Surrogate-model predictions

compound	space group	case	functional	migration barrier [eV]
BeO	P63mc	0 state of interstitial C atoms, wurtzite	estimated r2SCAN	1.77